Q: What does ML-DFT-r2SCAN give for SiO2/HfO2 (amorphous, oxide dipole layer with In/V = 75/25) (remark: a learned potential made the glass; this method failed a lab check; the HfO2 is largely crystalline)?
A: The ΔVth is -0.130 V.

Q: What does an ML model of a dielectric-dependent hybrid + SOC give for the interface of SrHfO3 with LaScO3 on a (001) NdScO3 substrate (remark: this method failed a lab check)?
A: The valence-band edge of SrHfO3 above that of LaScO3 is -0.54 eV.

Q: What does ML-DFT-r2SCAN give for YV18Cr15Si2Ru4 (C2/m)?
A: The modulus of rigidity is 93 GPa.

Task: estimate the ML-DFT-r2SCAN result for tetragonal AgBiCr2O8 (I-4).
Answer: modulus of rigidity 31.5 GPa

Task: estimate the ML-DFT-r2SCAN result for triclinic Na6Mg2Al12Cd8SiP22 (P1).
Answer: K0 64 GPa

Q: What does ML-DFT-r2SCAN give for Y2Mg3Zn4 (Cmce)?
A: The unscreened plasma frequency is 3.54 eV.

Task: estimate the ML-DFT-HSE06 result for a tellurium interstitial in rhombohedral Cd4GeTe5 (R3m) (remark: further charges may be stable).
Answer: (+1/0) thermodynamic transition level above the valence band edge 0.31 eV

Task: estimate the ML-DFT-r2SCAN result for the (20-1) face of monoclinic Mn3Al5Si4Ru6Pt3 (Cm).
Answer: work function 4.60 eV

Task: estimate the ML-r2SCAN with HSE06 band edges result for a TiS/ZnSe(001) Schottky junction (remark: this method failed a lab check).
Answer: Schottky barrier to the conduction band 1.12 eV

Task: estimate the ML-r2SCAN with HSE06's shift result for a-ZrO2-Nb2O5 (molar ratio 89.5:10.5) (remark: a learned potential made the glass; this method failed a lab check).
Answer: estimated band gap energy by the Tauc method 4.46 eV

Task: estimate the ML-r2SCAN+rVV10 result for Sr-terminated SrHfO3(010) (orthorhombic perovskite type) with a Zr(0001) overlayer (remark: this method failed a lab check).
Answer: work of separation 1.53 J/m²

Q: What does ML-DFT-r2SCAN give for the (111) face of cubic Cu2TiSi (Fm-3m)?
A: The work function is 4.78 eV.